* (111)-oriented CsK₇ surface (space group Fm3̄m): ML-r2SCAN meta-GGA surface energy 0.10 J/m2
* La4Te5Mo3Pd11 (space group P-1), (001) surface: ML-r2SCAN+rVV10 surface energy 0.67 J/m2